compound	symmetry	system	method	remark	result
amorphous Sn55Nb45 oxide	-	-	ML-r²SCAN	a learned potential made the glass	low-frequency dielectric constant 17.1
SrCd3PRu3S2O2	P4/nmm	-	ML-r²SCAN	-	ΔE_f -1.09 eV per atom
Tl8Zn3CoSc4F28	P-1	-	ML-HSE06	-	estimated bandgap energy 4.30 eV
TaB2 contact on ZnTe(110)	-	-	ML-r²SCAN	-	interface energy E_int 1.41 J m⁻²
AuOsAs	P-62m	-	ML-r²SCAN	-	estimated bandgap energy 0.00 eV
a-SiZrON (28.8 at.% Si, 7.6 at.% Zr, 45.2 at.% O and 18.4 at.% N)	-	-	ML-r²SCAN	a learned potential made the glass	low-frequency dielectric constant 7.8
Ni(111) on BaO(001) (rock salt structure)	-	-	ML-r2SCAN+rVV10 with HSE06 band edges	-	n-type SBH 1.43 eV
TlLaSi7Te12	P1	temperature: 300	ML-r²SCAN	-	isotopically pure average lattice thermal conductivity at 300 K (r2SCAN, BTE) 0.245 W/(m·K)
Sr3Cu2O4	P42/nmc	(101) surface	an ML model of the study of adsorption in HSE06 (starting from r2SCAN's structures)	-	E_ads of OH (HSE06) -0.06 eV
La5Rh2Ge	I4/mcm	-	ML-r²SCAN	-	bulk modulus K 54 GPa
ScFeIn2(010) slab	Cmcm	-	ML-r²SCAN	-	specific surface energy 0.89 J m⁻²
Fm-3m Al(111) on Cmc21 WP2(010)	-	-	ML-r2SCAN+rVV10	this method failed a lab check	interface separation energy 1.57 J m⁻²
GaIr electrode on a-SiO2	-	-	ML-r²SCAN	a learned potential made the glass; this method failed a lab check	effective workfunction Φ_eff 4.30 eV
Ba3FeHfThO8F	P4mm	-	ML-HSE06	-	estimated bandgap energy 3.91 eV
Co8Si(11-1) slab	C2/m	-	ML-r²SCAN	-	specific surface energy 2.45 J m⁻²
PbSnO3/LaAlO3 (substrate: SrTiO3(001))	-	-	an ML model of a dielectric-dependent hybrid + spin-orbit coupling	this method failed a lab check	E_v(PbSnO3) - E_v(LaAlO3) 0.60 eV
CdZnBiSbTe2	Cm	-	ML-r2SCAN+rVV10	-	bulk modulus K 38.8 GPa
a-SiLaAlON (30.7 at.% Si, 5.7 at.% La, 4.5 at.% Al, 23.6 at.% O and 35.4 at.% N)	-	-	ML-r2SCAN+rVV10	a learned potential made the glass	mass density 3.56 g/cm3
KCrSnO4	P-1	-	ML-r2SCAN+U	-	estimated bandgap energy 2.84 eV
Cu2FeRhO4(01-18) slab	R-3m	-	ML-r²SCAN	-	E_vac − E_VBM 4.78 eV
β-In0.25Ga1.75O3/β-Al1.5Ga0.5O3 on β-AlIn0.5Ga0.5O3(010)	-	-	an ML model of a dielectric-dependent hybrid + spin-orbit coupling	this method failed a lab check	E_v(β-In0.25Ga1.75O3) - E_v(β-Al1.5Ga0.5O3) 0.10 eV
hexagonal WN(10-10)/hexagonal InGaO3(10-10) Schottky contact	-	-	ML-r2SCAN+rVV10 with HSE06 band edges	this method failed a lab check	n-type SBH 0.12 eV
CsHoSe2	R-3m	-	ML-HSE06	-	electronic contribution to the dielectric constant 4.96
V2C contact on BP(110)	-	-	ML-r²SCAN	-	interface energy E_int 1.99 J m⁻²